Machine-learning estimates, not calculations

With ML-HSE06, we obtain for a chlorine interstitial defect neighboring oxygen-site chlorine (Cl_i–Cl_O) in A-type La2O3 a binding energy (positive = bound) for Cl_O³⁺ + Cl_i¹⁺ -> (Cl_O–Cl_i)⁴⁺ of 0.19 eV.
With surrogate HSE06, we obtain for silicon-site sulfur neighboring carbon-site nitrogen (S_Si–N_C) in 4H-SiC a binding energy (positive = bound) for neutral pair from neutral constituents of 1.55 eV.
Calculations on a vanadium interstitial defect neighboring gallium-site beryllium in beta-Ga2O3 with ML-HSE06 yield a binding energy (positive = bound) for Be_Ga¹⁻ + vanadium_i²⁺ -> (Be_Ga–vanadium_i)¹⁺ of 1.59 eV.
Calculations on a native oxygen interstitial neighboring antisite oxygen on the indium sublattice (O_i–O_In) in InGaZnO4 in P2/m, No. 10 (ordered alloy structure) with estimated HSE06 yield a binding energy (positive = bound) for O_In¹⁺ + O_i⁰ -> (O_In–O_i)¹⁺ of 1.13 eV.
With ML-predicted HSE06, we obtain for Au on Si's site next to interstitial N in diamond cubic Si in Fd-3m a binding energy (positive = bound) for Au_Si⁰ + N_i¹⁺ -> (Au_Si–N_i)¹⁺ of 1.1 eV.
With ML-HSE06, we obtain for hafnium-site silicon neighboring hafnium-site rhenium (Si_Hf–Re_Hf) in HfO2 in Pca2_1, No. 29 a binding energy (positive = bound) for Fermi level in the middle of the gap of 0.27 eV.
With ML-HSE06, we obtain for an oxygen interstitial defect neighboring a beryllium interstitial defect (O_i–Be_i) in diamond-cubic Ge a binding energy (positive = bound) for Be_i²⁺ + O_i⁰ -> (Be_i–O_i)²⁺ of 0.58 eV.
Calculations on a carbon interstitial defect neighboring an oxygen-site vacancy (C_i–V_O) in alpha-Al2O3 in R-3c, No. 167 with surrogate HSE06 yield a binding energy (positive = bound) for V_O⁰ + C_i⁰ -> (V_O–C_i)⁰ of 2.8 eV.
Calculations on a carbon interstitial defect neighboring germanium-site arsenic (C_i–As_Ge) in rutile GeO2 in P4_2/mnm, No. 136 with ML-predicted HSE06 yield a binding energy (positive = bound) for As_Ge¹⁺ + C_i²⁺ -> (As_Ge–C_i)³⁺ of -0.23 eV.
With surrogate HSE06, we obtain for boron-site niobium neighboring boron-site magnesium (Nb_B–Mg_B) in h-BN in P6_3/mmc, No. 194 a binding energy (positive = bound) for Mg_B⁰ + Nb_B²⁺ -> (Mg_B–Nb_B)²⁺ of 1.38 eV.
With surrogate HSE06, we obtain for a manganese interstitial defect neighboring magnesium-site scandium (Mn_i–Sc_Mg) in rock-salt MgO a binding energy (positive = bound) for Sc_Mg¹⁺ + Mn_i¹⁺ -> (Sc_Mg–Mn_i)²⁺ of -0.3 eV.
With ML-HSE06, we obtain for a potassium interstitial defect neighboring a hydrogen interstitial defect (K_i–H_i) in alpha-quartz SiO2 in P3_221, No. 154 a binding energy (positive = bound) for H_i¹⁻ + K_i¹⁺ -> (H_i–K_i)⁰ of 1.84 eV.
Calculations on oxygen-site sulfur neighboring titanium-site magnesium (S_O–Mg_Ti) in rutile TiO2 with ML-HSE06 yield a binding energy (positive = bound) for Mg_Ti²⁻ + S_O⁰ -> (Mg_Ti–S_O)²⁻ of 0.09 eV.
Calculations on Re on Hf's site next to W on Hf's site in HfZrO4 in Pc (an ordered alloy) with estimated HSE06 yield a binding energy (positive = bound) for Fermi level in the middle of the gap of 0.03 eV.
Calculations on a nickel interstitial defect neighboring gallium-site aluminum (Ni_i–Al_Ga) in wurtzite GaN with surrogate HSE06 yield a binding energy (positive = bound) for Fermi level in the middle of the gap of 0 eV.
With ML-HSE06, we obtain for a silicon-site vacancy neighboring germanium-site beryllium (V_Si–Be_Ge) in zinc-blende Si0.5Ge0.5 (ordered alloy structure) a binding energy (positive = bound) for Be_Ge²⁻ + V_Si⁰ -> (Be_Ge–V_Si)²⁻ of 0.45 eV.
With ML-predicted HSE06, we obtain for S on O's site next to Sr on In's site in bixbyite In2O3 in Ia-3 a binding energy (positive = bound) for S_O²⁺ + Sr_In¹⁻ -> (S_O–Sr_In)¹⁺ of 1.1 eV.
With ML-predicted HSE06, we obtain for gallium-site hafnium neighboring antisite gallium on the phosphorus sublattice (Hf_Ga–Ga_P) in 3C-GaP a binding energy (positive = bound) for Ga_P¹⁻ + Hf_Ga¹⁺ -> (Ga_P–Hf_Ga)⁰ of 0.65 eV.
With ML-HSE06, we obtain for cadmium-site germanium neighboring tellurium-site bromine (Ge_Cd–Br_Te) in zinc-blende CdTe a binding energy (positive = bound) for neutral pair from neutral constituents of 0.54 eV.
Calculations on Ga on Mo's site next to Mn on Mo's site in 2H-MoS2 in P63/mmc with ML-predicted HSE06 yield a binding energy (positive = bound) for Ga_Mo¹⁻ + Mn_Mo¹⁺ -> (Ga_Mo–Mn_Mo)⁰ of 0.47 eV.
Calculations on Ti on Ga's site next to Y on In's site in CuAu-I ordered InGaAs2 in P-4m2 (an ordered alloy) with ML-estimated HSE06 yield a binding energy (positive = bound) for Fermi level at the conduction band minimum of 0.01 eV.